Ag2AuZn6 (C2/c), Zn and Au on each other's sites, charge: 0
functional: ML-DFT-r2SCAN
formation energy of a close antisite pair: 0.05 eV

Cu2CTe3 (P1), Cu and Te on each other's sites, charge: 0
functional: ML-DFT-r2SCAN
formation energy of a close antisite pair: 2.39 eV

Mg6ZnCdTe8 (R-3), Mg and Zn on each other's sites, charge: 0
functional: ML-DFT-r2SCAN
formation energy of a close antisite pair: -0.13 eV

Y7AsP5 (Cmcm), P and As on each other's sites, charge: 0
functional: ML-r2SCAN+rVV10
formation energy of a close antisite pair: 0.23 eV

Cr2GaO4 (Fd-3m), Ga and Cr on each other's sites, charge: 0
functional: ML-r2SCAN+U
formation energy of a close antisite pair: 1.22 eV

Li2Hg(HF2)F4 (C2/m), F and Li on each other's sites, charge: 0
functional: ML-DFT-r2SCAN
formation energy of a close antisite pair: 2.35 eV

Sr2Ca (P-3m1), Ca and Sr on each other's sites, charge: 0
functional: ML-DFT-r2SCAN
formation energy of a close antisite pair: -0.04 eV

Fe3TiVO7 (I41/amd), Ti and V on each other's sites, charge: 0
functional: ML-r2SCAN+U
formation energy of a close antisite pair: -0.05 eV

SrBAsO5 (P3_121), As and B on each other's sites, charge: 0
functional: ML-DFT-r2SCAN
formation energy of a close antisite pair: 2.84 eV

NiV2O6 (P4_2/mnm), Ni and V on each other's sites, charge: 0
functional: ML-r2SCAN+U
formation energy of a close antisite pair: 0.46 eV

RhAl (Pnma), Rh and Al on each other's sites, charge: 0
functional: ML-DFT-r2SCAN
formation energy of a close antisite pair: 2.91 eV

ZrWSi (Pnma), W and Zr on each other's sites, charge: 0
functional: ML-DFT-r2SCAN
formation energy of a close antisite pair: 2.03 eV

Nb3As3N3Cl14F7 (P21/c), Cl and N on each other's sites, charge: 0
functional: ML-r2SCAN+rVV10
formation energy of a close antisite pair: 2.56 eV

MnP5O15 (P2_1/m), Mn and P on each other's sites, charge: 0
functional: ML-r2SCAN+U
formation energy of a close antisite pair: 2.37 eV

V6Cr5Co (Immm), V and Cr on each other's sites, charge: 0
functional: ML-DFT-r2SCAN
formation energy of a close antisite pair: 0.03 eV

BaLaGe (P-6m2), La and Ge on each other's sites, charge: 0
functional: ML-DFT-r2SCAN
formation energy of a close antisite pair: 2.62 eV

MoSn2 (I4/mmm), Sn and Mo on each other's sites, charge: 0
functional: ML-DFT-r2SCAN
formation energy of a close antisite pair: 3.68 eV

Y12Mg10Sn3Ge4 (Cmmm), Ge and Y on each other's sites, charge: 0
functional: ML-DFT-r2SCAN
formation energy of a close antisite pair: 3.16 eV

LiSb(PO4)2 (R-3), Li and Sb on each other's sites, charge: 0
functional: ML-DFT-r2SCAN
formation energy of a close antisite pair: 4.04 eV

CdZnAl2C4 (I-4), Cd and Zn on each other's sites, charge: 0
functional: ML-DFT-r2SCAN
formation energy of a close antisite pair: -0.02 eV

PtTi2O6 (C2/c), Pt and Ti on each other's sites, charge: 0
functional: ML-DFT-r2SCAN
formation energy of a close antisite pair: 0.25 eV

ordered AlAs0.875P0.125 (F-43m), As and Al on each other's sites, charge: 0
functional: ML-r2SCAN+rVV10
formation energy of a close antisite pair: 3.29 eV

Li3Be4Ga3Se8S2 (Pna2_1), Li and Ga on each other's sites, charge: 0
functional: ML-r2SCAN+rVV10
formation energy of a close antisite pair: 1.15 eV

PdAu2Bi4 (C2/m), Au and Bi on each other's sites, charge: 0
functional: ML-DFT-r2SCAN
formation energy of a close antisite pair: 1.08 eV

Mo2As (Cmmm), As and Mo on each other's sites, charge: 0
functional: ML-DFT-r2SCAN
formation energy of a close antisite pair: 3.19 eV

Ba2GeO4 (Fd-3m), Ge and Ba on each other's sites, charge: 0
functional: ML-r2SCAN+U
formation energy of a close antisite pair: 4.89 eV

K2CuPS4 (I-4), K and Cu on each other's sites, charge: 0
functional: ML-DFT-r2SCAN
formation energy of a close antisite pair: 2.46 eV

MgZn2BeO4 (Pmn2_1), Mg and Be on each other's sites, charge: 0
functional: ML-DFT-r2SCAN
formation energy of a close antisite pair: 0.11 eV

La5Pd2Ga (I4/mcm), Ga and Pd on each other's sites, charge: 0
functional: ML-DFT-r2SCAN
formation energy of a close antisite pair: 0.20 eV

Ca3NbV12O32 (C2/m), V and Nb on each other's sites, charge: 0
functional: ML-r2SCAN+U
formation energy of a close antisite pair: -0.11 eV

MnGa2S4 (P-42m), Ga and Mn on each other's sites, charge: 0
functional: ML-DFT-r2SCAN
formation energy of a close antisite pair: 0.45 eV

GaFe5SiGe (P4/nmm), Ga and Si on each other's sites, charge: 0
functional: ML-DFT-r2SCAN
formation energy of a close antisite pair: 0.00 eV